Neural-network predictions for possibly hypothetical materials (not calculations).

With ML-HSE06, we obtain for a (001)-oriented surface of calcium orthovanadate (space group C2/m, #12) (from the bulk band edges) a CBM depth below vacuum of 1.30 eV.
With ML-r2SCAN, we obtain for ZrPdSb2 (space group R-3m, #166) a cohesive energy of 4.29 eV/atom.